The numbers that follow are not calculations or measurements: all are machine-learned estimates of what the specified method would give. Some random noise has been added.

The table lists the ML-estimated r2SCAN+rVV10 film-substrate work of separation (including relaxation, with the impurity remaining on the surface where it is more stable) for a film of copper(111) on lithium niobate-type lithium tantalate (101̄0) with hydrogen impurities at 7.1e14 cm⁻² at the interface (remark: this method failed a lab check: a work of adhesion's change between two substrates) as 0.73 J/m².
As for an extra scandium atom between lattice sites at the interface of Pd₂Ga (relaxed from COD 8102983) on silicon(110) (remark: an idealized interface), the segregation energy (dopant energy at the best interface site minus that inside the semiconductor) with ML-estimated r2SCAN meta-GGA comes out at -2.0 eV.
With ML-estimated r2SCAN meta-GGA, the solute segregation energy (energy with the dopant at its preferred interface site less that with it in the semiconductor) for one fluorine atom in an interstitial position at the interface that germanium(110) forms with ScNi₂ (remark: an idealized interface) is about -2.23 eV.
Here the relaxed work of adhesion for hafnium oxide (110) (polar orthorhombic hafnia type) coated with cadmium(0001), with a sheet density of 6.2e14 silicon atoms per cm² at the boundary (remark: this method failed a lab check: a work of adhesion's change between two substrates) is given by ML-estimated r2SCAN+rVV10 as 1.0 J/m².
If ML-estimated r2SCAN meta-GGA is used for the nitrogen-on-Si substitution at the interface of Pt₃In (relaxed from COD 9009698) on silicon(110) (remark: an idealized interface), the resulting minimum segregation energy (interface minus semiconductor interior, at the most favourable site) is about -2.89 eV.
For a vacancy with one Si and three Sb on neighbouring lattice sites in diamond-cubic germanium, the overall cluster binding energy (all species neutral, positive when more stable than the fully separated parts) at the ML-estimated HSE06 hybrid DFT level of theory is about 4.4 eV.
In ML-estimated HSE06 hybrid DFT, the E_b (energy released on pairing) for neutral pair from neutral constituents associated with interstitial Al next to interstitial Na in diamond cubic Si (Fd-3m) is 0.6 eV.
If ML-estimated r2SCAN meta-GGA is used for selenium occupying one Si site at the silicon(111) face beneath a layer of TiOs (remark: an idealized interface), the resulting best-site segregation energy is -2.24 eV.
We consider N on F's site next to P on F's site in CaF2 (Fm-3m), for which the ML-estimated HSE06 hybrid DFT pairing energy (energy cost of separating the pair) for neutral pair from neutral constituents is 5.1 eV.
Applied to the Na-Zr pair (Na_Ge–Zr_i) in quartz-type germania, ML-estimated HSE06 hybrid DFT gives the binding energy (positive if they attract) (between neutral defects) as 8.3 eV.
Our ML-estimated r2SCAN meta-GGA estimate of the interfacial segregation energy for substitutional arsenic on the Si site at the interface between TaSn₂ and SiGe(100) (remark: an idealized interface) is -1.0 eV.
Next is a complex of carbon at an interstitial site and a molybdenum vacancy defect in molybdenite (MoS2) (P6_3/mmc), where ML-estimated HSE06 hybrid DFT puts the binding energy (positive if they attract) (between neutral defects) at about 2.56 eV.
Result for TaN-terminated ε-Fe2N-type ditantalum nitride (112̄1) covered first with 9.8 atoms/nm² of boron and then with thallium(0001) (remark: this method has passed no lab check, and failed one on pairs that react), ML-estimated r2SCAN+rVV10 level, work of separation (relaxed separated slabs minus the joined interface, per unit area, with the impurity on its preferred side): about 1.70 J/m².
When the zirconium monohydride (relaxed from COD 1540981)/silicon(110) interface with carbon at an interstitial site (remark: an idealized interface) is treated with ML-estimated r2SCAN meta-GGA, the segregation energy (negative when the best interface site is more stable than a site inside the semiconductor) is -2.11 eV.
Method: ML-estimated HSE06 hybrid DFT; property: binding energy (positive if they attract) (between neutral defects); structure: a complex of H replacing O and P replacing O (HO–PO) in bromellite (BeO); value: 0.6 eV.
For the E_b (neutral defects, > 0 is attractive) for the complex formed by W on a lattice site and As on a lattice site in silicon, the ML-estimated HSE06 hybrid DFT value is 1.12 eV.
At the ML-estimated HSE06 hybrid DFT level, the binding energy (positive if they attract) (between neutral defects) for a complex of a hydrogen-on-oxygen substitution and a vacant oxygen site in rutile titanium dioxide (P42/mnm, no. 136) is 0.7 eV.
